Learned estimates of DFT results for known or invented materials (not calculations).

Task: estimate the ML-DFT-r2SCAN result for CsHfP2O7F (#4).
Answer: hole mass 10.4 m_e

Task: estimate the ML-r²SCAN+rVV10 result for FeAlCa2SrO6 (#8).
Answer: hole mass 2.04 m_e

Task: estimate the ML-r²SCAN+rVV10 result for vanadium pentoxide (V2O5) (#122).
Answer: hole mass 3.4 m_e

Task: estimate the ML-DFT-r2SCAN result for In3ScSe6 (#146).
Answer: hole mass 0.97 m_e

Q: What does ML-DFT-r2SCAN give for GaCl3O9 (#31)?
A: The hole mass is 10.3 m_e.

Q: What does ML-r²SCAN+U give for Li4HO4 (#87)?
A: The hole mass is 5.4 m_e.

Q: What does ML-r²SCAN+rVV10 give for Si18H15Cl6PO5 (#148)?
A: The hole mass is 4.3 m_e.

Q: What does ML-DFT-r2SCAN give for YbClF (#2)?
A: The hole mass is 45 m_e.

Q: What does ML-DFT-r2SCAN give for Nb6Y4Te6O33 (#121)?
A: The hole mass is 4.5 m_e.

Task: estimate the ML-r²SCAN+U result for GeMoO4 (C2/c).
Answer: hole mass 1.77 m_e

Task: estimate the ML-DFT-r2SCAN result for CrAlIn2S6 (#15).
Answer: hole mass 1.68 m_e

Q: What does ML-DFT-r2SCAN give for MgSnPtO5 (C2/c)?
A: The hole mass is 1.95 m_e.